Estimated by a model fitted to DFT

Calculations on the first-neighbour pair formed by Mo occupying one Zn site and an empty Zn lattice site in zinc-blende ZnS with ML-HSE06 yield a binding energy of the 0 complex of 1.81 eV.

Calculations on O substituting for N paired with a Se_N substitution in cubic BN with surrogate HSE06 yield a fixed-charge binding energy for O_N(-1) + Se_N(+1) → O_N–Se_N(0) of 1.72 eV.

With surrogate HSE06, we obtain for the +1 state of Zr_int in SiC (4H) a migration barrier of 2.17 eV.

Calculations on W atom at an interstitial site with charge 0 in Ga2O3 (space group C2/m) (β-phase) with ML-r2SCAN yield a hopping barrier for long-range diffusion of 1.31 eV.

With ML-estimated HSE06, we obtain for interstitial tungsten diffusion in GaSb (space group F-43m) (zinc-blende, charge 0) an energy barrier for diffusion (excluding formation) of 0.97 eV.

With ML-predicted HSE06, we obtain for W on Ga's site next to interstitial N in wurtzite GaN a binding energy (positive if they attract) (W_Ga(+1) + N_i(-1) → W_Ga–N_i(0)) of 2.15 eV.

With ML-HSE06, we obtain for the first-neighbour pair formed by Hf occupying one Si site and Se substituting for O in low quartz (SiO2) a fixed-charge binding energy for Hf_Si(0) + Se_O(0) → Hf_Si–Se_O(0) of 0.08 eV.

With ML-predicted HSE06, we obtain for the Zr-on-Be substitution with B at a site normally held by Be as its nearest neighbour in wurtzite BeO (space group P63mc) (remark: shallow levels aren't counted) a thermodynamic -3/-4 level above the valence band of 9.2 eV.

With ML-predicted HSE06, we obtain for a complex of Ti on the Si sublattice and the O-on-N substitution at nearest-neighbour separation in orthorhombic Si2N2O (remark: shallow levels aren't counted) a (-1/-2) level measured from the valence band maximum of 6 eV.

Calculations on the Te_O-V_O pair in the 0 charge state in Sc2O3 (space group Ia-3) (bixbyite) with ML-r2SCAN yield a migration barrier of 3.35 eV.

Calculations on As replacing an O atom next to substitutional As on the O sublattice in hexagonal La2O3 with ML-predicted HSE06 yield a binding energy (positive if they attract) (As_O(+3) + As_O(+3) → As_O–As_O(+6)) of 1.02 eV.

With ML-predicted HSE06, we obtain for Nb substituting for Hf beside Nb substituting for Hf in monoclinic HfO2 (space group P21/c) a binding energy (positive if they attract) (Nb_Hf(0) + Nb_Hf(0) → Nb_Hf–Nb_Hf(0)) of 0.13 eV.